Compound & Space group & System & Method & Remark & Result \\
\hline
orthorhombic PtSiSb & Pbca & C$_\text{Sb}$ defect, in the growth that favours it most & ML-r²SCAN with HSE06 band edges & further charges may be stable & formation energy with Fermi level in mid gap 4.78 eV \\
Al2PuAmO6 & Cm & - & ML-DFT-r2SCAN & - & plasma frequency 0.41 eV \\